Y2O [P312], (11-22) surface
functional: ML-PBEsol
vacuum work function: 2.99 eV

In11Rb8 (10-10) surface [No. 167]
functional: ML-r2SCAN
specific surface energy: 0.25 J/m²

amorphous In2O3/SrO-doped SiO2 (17.6 mol% In2O3 and 5.9 mol% SrO)
functional: ML-r2SCAN+rVV10
remark: a learned potential made the glass
per-atom formation energy: -2.64 eV per atom

Nb2SeBr3 [C2/m]
functional: ML-HSE06
predicted band-gap energy: 0.89 eV

In3AuBa3Ge2 [No. 189]
functional: ML-r2SCAN
predicted band-gap energy: 0.00 eV

Ti3MoC4 [P63/mmc]
functional: ML-r2SCAN
predicted band-gap energy: 0.00 eV

Pt (001)/TiO2-terminated BaTiO3 (001) (cubic perovskite structure)
functional: ML-r2SCAN+rVV10 with HSE06 band edges
ΦBn: 0.52 eV

YAM (YAM), substitutional Ni impurity at the Y site (Ni_Y)
functional: ML-r2SCAN with HSE06 band edges
remark: further charges may be stable
(0/-1) charge transition level above the VBM: 2.09 eV

Na2B3H11 [No. 10]
functional: ML-r2SCAN
heat of formation: -0.30 eV per atom

Ga7BiSb2Te6 [No. 5]
functional: ML-HSE06
heat of formation: -0.33 eV per atom

interface between Y3Pt and amorphous HfO2
functional: ML-r2SCAN
remark: a learned potential made the glass; this method failed a lab check
gate electrode EWF: 3.28 eV

C16H16Ru2O2 [No. 2]
functional: ML-r2SCAN+rVV10
effective mass of electrons: 6.1 m_e

tetragonal BiOCl (001)/rhombohedral MgPSe3 (0001) stack
functional: ML-r2SCAN+rVV10
remark: this method failed a lab check
W_sep: 0.23 J/m²

Al2Mg5Te8 [No. 119]
functional: ML-r2SCAN and r2SCAN+rVV10
static k value: 7.9

interface between crystalline FeNbN2 and amorphous ZrO2
functional: ML-r2SCAN
remark: a learned potential made the glass
W_sep (unrelaxed): 2.02 J/m²

W3GaBiO12 (11-26) surface [No. 148]
functional: ML-r2SCAN
specific surface energy: 0.40 J/m²